Neither calculated nor measured, every value below is a machine-learned model's estimate of what the named method would find. Some random noise has been added.

The relaxed interfacial work of separation obtained with ML-predicted r2SCAN for Ni2B(101) coated with CuZn(110), with an amount of nitrogen equivalent to 0.19 ML at the boundary (remark: not checked against measurements) is 2.2 J m⁻².
If you need the pair binding strength (energy by which the neutral pair lies below its separate neutral constituents) for an added oxygen atom on top of the layer immediately neighbouring substitutional chlorine on the S site in 1L WS2, ML-predicted HSE06 gives 1.5 eV.
The ML-predicted HSE06 functional places the binding energy (positive if they attract) (between neutral defects) for the zirconium–aluminum complex (Zr_i–Al_i) in zinc-blende GaSb (F-43m) at 0.8 eV.
In this work, the binding energy (positive if they attract) (between neutral defects) for the (V_Ce–Nb_i) defect complex in ceria (CeO2) (Fm-3m) at the ML-predicted HSE06 level is 8.3 eV.
Density functional theory with ML-predicted r2SCAN+rVV10 puts the interfacial work of separation (both surfaces relaxed, impurity retained by the one that binds it more strongly) for Cu(111) on WSi2(001) with chlorine at 0.20 monolayer coverage between them (remark: this method has passed no lab check, and failed one on pairs that react) at 1.02 J m⁻².
System: the H–In complex (H$_{\mathrm{Ge}}$–In$_{\mathrm{Ge}}$) in α-Ge; functional: ML-predicted HSE06; binding energy of the complex (positive means attraction) for neutral pair from neutral constituents: about 0.9 eV.
The impurity-modified work of separation for TiN(001)/TiSi-terminated Ti5Si3(0001) with nitrogen at a coverage of 0.43 ML between film and substrate (remark: not checked against measurements), according to ML-predicted r2SCAN, is 0.7 J m⁻².
If you need the interfacial dopant segregation energy for gallium on the Si sublattice at the interface between HfSn (relaxed from COD 2310242) and Si(001) (remark: an idealized interface), ML-predicted r2SCAN gives -1.09 eV.
Within ML-predicted r2SCAN, the interface segregation energy for substitutional carbon on the Si site sitting between the Sn film and the Si(001) surface (remark: an idealized interface) comes to about -0.3 eV.
Property: relaxed film-substrate work of separation; system: an overlayer of Sn(100) on TiSi(210) with oxygen at a coverage of 1.06 ML at the buried interface (remark: not checked against measurements); ML-predicted r2SCAN value: about 0.0 J m⁻².
Note that the ML-predicted r2SCAN work of separation for RuAl(110) on ReB2(10-10) with 2.8 atoms of chlorine per square nanometre between them (remark: not checked against measurements) is 1.4 J m⁻².
If ML-predicted HSE06 is used for a single palladium adatom immediately neighbouring one vanadium atom adsorbed on the sheet in 1L WS2, the resulting binding energy (drop in energy from two distant neutral defects to one neutral pair) is 2.20 eV.
